# Neural-network predictions for materials that may not exist

SrAl₂Sb₂O₇ in R32, No. 155, N dopant on an O site (N_O) by ML-HSE (remark: further charges may be stable) -> (0/1-) acceptor level below the conduction band 2.23 eV
Ba₂ZnP₂ in Ibam, No. 72, Zn on the P site (Zn_P) by ML-DD-RSH-CAM (remark: further charges may be stable) -> (0/1-) acceptor level below the conduction band 0.22 eV
ordered Al₂CSe₀.₅S₀.₅ in I4̄, No. 82, Mg dopant on an Al site (Mg_Al) by ML-HSE (remark: further charges may be stable) -> (0/1-) acceptor level below the conduction band 1.38 eV
t-LaNbO₄, vanadium dopant on a La site by ML-r²SCAN with HSE06 band edges (remark: further charges may be stable) -> (0/1-) acceptor level below the conduction band 2.04 eV
Li₃Zn₂SbO₆ in C2/m, No. 12, C dopant on an O site (C_O) by ML-HSE (remark: further charges may be stable) -> (0/1-) acceptor level below the conduction band 1.71 eV
InSb₂S₄Cl in C2/m, No. 12, Sn dopant on an In site (Sn_In) by ML-r²SCAN+rVV10 with HSE06 band edges (remark: further charges may be stable) -> (0/1-) acceptor level below the conduction band 0.66 eV
ordered Mg₀.₁₂₅Cd₀.₈₇₅Te in F4̄3m, No. 216, Ga dopant on a Cd site (Ga_Cd) by ML-r²SCAN+rVV10 with HSE06 band edges (remark: further charges may be stable) -> (0/1-) acceptor level below the conduction band 0.01 eV
Ba₅Pt₂O₉ in P321, No. 150, Cl dopant on an O site (Cl_O) by ML-DD-RSH-CAM (remark: further charges may be stable) -> (0/1-) acceptor level below the conduction band 2.20 eV
Ca₃Al₂Si₃O₁₂ garnet, Ce dopant on a Ca site (Ce_Ca) by ML-r²SCAN with HSE06 band edges (remark: further charges may be stable) -> (0/1-) acceptor level below the conduction band 0.26 eV
wurtzite-derived Zn₃WN₄, Li dopant on a Zn site (Li_Zn) by ML-r²SCAN with HSE06 band edges (remark: further charges may be stable) -> (0/1-) acceptor level below the conduction band 3.63 eV
La₂ScAlO₆ in P2₁/c, No. 14, Eu dopant on a La site (Eu_La) by ML-r²SCAN with HSE06 band edges (remark: further charges may be stable) -> (0/1-) acceptor level below the conduction band 2.73 eV
ordered Cd₀.₂₅Zn₀.₇₅Se in P4̄m2, No. 115, Li dopant on a Cd site (Li_Cd) by ML-HSE (remark: further charges may be stable) -> (0/1-) acceptor level below the conduction band 2.02 eV
Mg2C in Fm-3m, Li on Mg's site by ML-HSE (remark: further charges may be stable) -> (0/1-) acceptor level below the conduction band 1.37 eV
ordered ZnTe₀.₂₅Se₀.₇₅ in P4̄3m, No. 215, Fe dopant on a Te site (Fe_Te) by ML-r²SCAN+rVV10 with HSE06 band edges (remark: further charges may be stable) -> (0/1-) acceptor level below the conduction band 1.06 eV
Sr2ZnN2 in I4/mmm, C on N's site by ML-r²SCAN with HSE06 band edges (remark: further charges may be stable) -> (0/1-) acceptor level below the conduction band 0.56 eV
Rb₂N₂Te in C2/c, No. 15, Te-site vacancy (V_Te) by ML-r²SCAN+rVV10 with HSE06 band edges (remark: further charges may be stable) -> (0/1-) acceptor level below the conduction band 0.11 eV
ordered In₀.₈₇₅Al₀.₁₂₅P in F4̄3m, No. 216, P on the Al site (P_Al) by ML-DD-RSH-CAM (remark: further charges may be stable) -> (0/1-) acceptor level below the conduction band 0.09 eV
Cd2ZnTe2Se in Cmc21, Br on Te's site by ML-DD-RSH-CAM (remark: further charges may be stable) -> (0/1-) acceptor level below the conduction band 0.03 eV
AgIn₂PS₂ in I4̄m2, No. 119, Ag-site vacancy (V_Ag) by ML-r²SCAN+rVV10 with HSE06 band edges (remark: further charges may be stable) -> (0/1-) acceptor level below the conduction band 1.09 eV
WSeO in P-3m1, W vacancy by ML-r²SCAN+rVV10 with HSE06 band edges (remark: further charges may be stable) -> (0/1-) acceptor level below the conduction band 1.01 eV
CaZn₂Sb₂ in P3̄m1, No. 164, C dopant on a Sb site (C_Sb) by ML-HSE (remark: further charges may be stable) -> (0/1-) acceptor level below the conduction band 0.48 eV
CaAu₂O₄ in I4₁/a, No. 88, C dopant on an O site (C_O) by ML-DD-RSH-CAM (remark: further charges may be stable) -> (0/1-) acceptor level below the conduction band 1.01 eV
ordered MgTe₀.₇₅S₀.₂₅ in Pmn2₁, No. 31, N dopant on a Te site (N_Te) by ML-r²SCAN+rVV10 with HSE06 band edges (remark: further charges may be stable) -> (0/1-) acceptor level below the conduction band 2.85 eV
CuZn₂AlTe₄ in I4̄2m, No. 121, Co dopant on a Zn site (Co_Zn) by ML-DD-RSH-CAM (remark: further charges may be stable) -> (0/1-) acceptor level below the conduction band 0.94 eV
As₂S₃ in P2₁/c, No. 14, O dopant on a S site (O_S) by ML-HSE (remark: further charges may be stable) -> (0/1-) acceptor level below the conduction band 0.09 eV
Rb2Au2GeS4 in P-1, Al on Ge's site by ML-r²SCAN+rVV10 with HSE06 band edges (remark: further charges may be stable) -> (0/1-) acceptor level below the conduction band 2.07 eV
LiNbF₆ in R3̄, No. 148, Nb on the Li site (Nb_Li) by ML-r²SCAN with HSE06 band edges (remark: further charges may be stable) -> (0/1-) acceptor level below the conduction band 0.70 eV
LaSbO₄ in P2₁/c, No. 14, W dopant on a Sb site (W_Sb) by ML-r²SCAN with HSE06 band edges (remark: further charges may be stable) -> (0/1-) acceptor level below the conduction band 0.63 eV
KTlBeF6 in P21/m, F vacancy by ML-DD-RSH-CAM (remark: further charges may be stable) -> (0/1-) acceptor level below the conduction band 1.90 eV
Ba₂ZrO₄ in I4/mmm, No. 139, Nb dopant on a Zr site (Nb_Zr) by ML-HSE (remark: further charges may be stable) -> (0/1-) acceptor level below the conduction band 0.23 eV
MgSiP₂ in Pna2₁, No. 33, As dopant on a Si site (As_Si) by ML-r²SCAN with HSE06 band edges (remark: further charges may be stable) -> (0/1-) acceptor level below the conduction band 0.65 eV
Ag₂BiGeO₅ in P1̄, No. 2, N dopant on an O site (N_O) by ML-HSE (remark: further charges may be stable) -> (0/1-) acceptor level below the conduction band 0.63 eV